Estimates, from a fitted model

# ML-estimated Poisson's ratio ν; ML-estimated shear modulus G [GPa]; ML-estimated Debye temperature Θ_D [K]
Ni4Sb10.55Sn1.45 (Im-3): 0.29, 40.6, 244
Ho$_2$Al$_2$V$_2$O$_{11}$: 0.29, 66, 505
Er$_2$Zr$_2$O$_7$: 0.27, 93, 515
orthorhombic Gd$_2$Mn$_3$C$_2$ (#65): 0.25, 59, 353
Co$_4$O: 0.34, 61, 373
BaTi(NiIn)2: 0.30, 31.1, 234
Zr5Ni4B: 0.34, 52, 321
orthorhombic Rb$_3$P$_3$H$_5$C (#61): 0.28, 7.0, 197
Hf$_{0.97}$Zr$_{0.03}$N$_{0.91}$: 0.26, 171, 438
tetragonal Zr$_{0.9}$Ce$_{0.1}$O$_2$ (#137): 0.32, 76, 511
BaN$_{5.64}$Al$_{0.36}$: 0.33, 15.6, 274
F$_2$: 0.27, 3.52, 157
Cs0.75Rb0.25Br: 0.27, 8.3, 145
B$_{0.8}$Ho$_{2.2}$NbO$_7$: 0.28, 73, 451
O3ZnB2: 0.27, 54, 568
C6H6NO: 0.33, 5.8, 293
Zr$_{0.1}$Hf$_{0.9}$N$_{0.94}$: 0.26, 169, 444
Cu$_3$SiN$_9$: 0.30, 25.5, 375
Rb2HfCdSb2 (F-43m): 0.27, 13.8, 151